ML-hybrid DFT (HSE06) gives Ir1 Nb1 Te5 in Cmcm, orthorhombic a predicted band gap of 0.00 eV. ML-hybrid DFT (HSE06) predicts that In2 S8 Zn5 in I-4m2, tetragonal has a predicted band gap of 2.62 eV. ML-hybrid DFT (HSE06) predicts that SiH5N3 in P212121 has a predicted band gap of 5.91 eV. ML-hybrid DFT (HSE06) predicts that Ge₄(CO₃)Cl₆·H₂O in P2₁/m, monoclinic has a predicted band gap of 4.62 eV. ML-hybrid DFT (HSE06) predicts that S2 Sr3 Te1 in Immm, orthorhombic has a predicted band gap of 2.61 eV. ML-hybrid DFT (HSE06) gives LiCaLaH6 in P3 a predicted band gap of 3.77 eV. ML-hybrid DFT (HSE06) gives Bi2 Cu1 Hf6 Ir1 Pd3 in P1, triclinic a predicted band gap of 0.00 eV. ML-hybrid DFT (HSE06) predicts that Cd1 F2 O2 Sr2 in C2/m, monoclinic has a predicted band gap of 4.13 eV. ML-hybrid DFT (HSE06) gives C4 K1 La1 Li1 O12 Pr1 in R-3c, rhombohedral (remark: 4f levels left out) a predicted band gap of 6.40 eV. ML-hybrid DFT (HSE06) predicts that Ca6O5F7 in P-1 has a predicted band gap of 4.64 eV. ML-hybrid DFT (HSE06) predicts that CaYbPt3O7 in Amm2 has a predicted band gap of 0.00 eV. ML-hybrid DFT (HSE06) gives Hg1 In1 Li1 Mg3 S6 in P1, triclinic a predicted band gap of 3.13 eV. ML-hybrid DFT (HSE06) predicts that Al4 Hf1 Lu2 Mg1 Se12 in Pm, monoclinic has a predicted band gap of 2.03 eV. ML-hybrid DFT (HSE06) predicts that Rb4ReTe3 in Cc has a predicted band gap of 1.91 eV. ML-hybrid DFT (HSE06) predicts that CuVO4·5H2O in P-1 has a predicted band gap of 4.31 eV. ML-HSE06+D3 predicts that Ag3GaAl2Te6 in I-4 has a predicted band gap of 1.79 eV.